Estimates, from a fitted model

# ML-estimated Debye temperature [kelvins]; ML-estimated atomic volume Ω [Å³]; ML-estimated compression modulus [GPa]; ML-estimated rigidity [gigapascals]
La0.71Sc0.29NbTe2N | 214, 23.1, 54, 30
YAgCo4 | 318, 14.86, 130, 46
MnBi3Ir | 110, 25.3, 50, 14
SrBiIr | 181, 25.8, 80, 28
LaCoC2 | 446, 13.84, 150, 71
Hf2ZrCu4As4 | 305, 16.55, 110, 57
Mg3Fe | 396, 18.74, 55, 31
GdOsB2 | 388, 12.83, 200, 110